Surrogate-model predictions

## β-silicon nitride, defect pair of substitutional Sn on the Si site and a Si antisite on the N site
surrogate HSE results
remark: shallow levels aren't counted
(+1/-1) charge transition level below the CBM: 3.16 eV

## monoclinic HfO2 (space group P21/c), C on Hf's site next to interstitial Cu
ML-HSE results
remark: shallow levels aren't counted
(+2/+1) charge transition level below the CBM: 3.25 eV

## θ-aluminium oxide (space group C2/m), defect pair of substitutional C on the Al site and an Al antisite on the O site
ML-estimated HSE results
remark: shallow levels aren't counted
(+6/+4) charge transition level below the CBM: 5.53 eV

## 2H-tungsten disulphide (space group P63/mmc), defect pair of a W self-interstitial and vanadium at an interstitial site
ML-predicted HSE results
remark: shallow levels aren't counted
(+3/+2) charge transition level below the CBM: 1.49 eV

## beta-Ga2O3 (space group C2/m), Ga on O's site next to Nb on Ga's site
ML-HSE results
remark: shallow levels aren't counted
(+1/0) charge transition level below the CBM: 0.67 eV

## aluminum nitride (AlN), defect pair of substitutional Zn on the Al site and substitutional C on the N site
ML-HSE results
remark: shallow levels aren't counted
(+4/+3) charge transition level below the CBM: 4.75 eV

## cubic boron arsenide, defect pair of substitutional O on the As site and an As antisite on the B site
estimated HSE results
remark: shallow levels aren't counted
(0/-1) charge transition level below the CBM: 0.31 eV

## gallium(III) nitride (GaN), defect pair of a Ga self-interstitial and substitutional Ta on the Ga site
estimated HSE results
remark: shallow levels aren't counted
(+2/+1) charge transition level below the CBM: 1.08 eV